| Compound | Space group | Case | Theory | Result |
|---|---|---|---|---|
| LaTa7O19 | P21 | - | ML-DFT-r2SCAN | static relative permittivity 55.9 |
| Ga4 Sc7 | P-6m2 | (0001) slab | ML-DFT-r2SCAN | surface energy γ 1.31 J/m^2 |
| B1 Ir2 | P42/mnm | (110) slab | ML-DFT-r2SCAN | work function φ 5.18 eV |
| Ga4SbP3 | Amm2 | (111) surface | ML-r2SCAN+rVV10 | surface energy γ 0.92 J/m^2 |
| B1 Rh1 Sc1 Tl1 | P4/nmm | - | ML-DFT-PBEsol | heat of formation -0.54 eV per atom |
| NaF | I4/mmm | - | ML-DFT-r2SCAN | shear modulus G 31.4 GPa |
| Er2 Mg7 Ni4 Si3 | P-43m | - | ML-DFT-r2SCAN | intrinsic resistivity at 300 K 39.9 μΩ·cm |
| LaCoIn2Te | P4/mmm | - | ML-r2SCAN+rVV10 | estimated E_gap 0.00 eV |